Estimates, from a fitted model

# ML-estimated Debye θ [K]; ML-estimated volume per atom V₀ [Å³]; ML-estimated Young's modulus [gigapascals]; ML-estimated bulk modulus [gigapascals]; ML-estimated heat of formation [eV/atom]
Sn4Ni is 230, 22.3, 80, 73, -0.16
Pt3Al2Se2 is 210, 17.75, 100, 114, -0.74
TbGa2Pt5 is 250, 16.10, 160, 182, -0.8
TbGa5Cd is 270, 19.72, 90, 68, -0.34
Ir0.71Co0.29O2 is 440, 10.47, 230, 263, -0.9
Ba2CuTe0.9Mo0.1O6 is 350, 13.73, 130, 102, -2.2
LaCrSi3 is 370, 17.47, 160, 99, -0.54
Ba0.92Ni4Sb5.25Sn6.75 is 260, 23.0, 110, 84, -0.32
MnNi3O is 360, 11.10, 160, 154, -0.63
Ir6W6C is 350, 14.11, 440, 386, -0.23
Al2Ge3Mg3O12 is 660, 9.87, 220, 161, -2.7
PrB0.4Au1.6Rh2C is 240, 15.74, 140, 158, -0.43
Sc6Ga16Ir7 is 280, 16.14, 150, 149, -0.74
Cr0.7Nb0.3O2 is 630, 10.21, 260, 203, -2.4
DyV is 200, 22.0, 66, 67, 0.08
Pr0.029Ir0.551Rh0.36Se2 is 240, 19.05, 110, 116, -0.48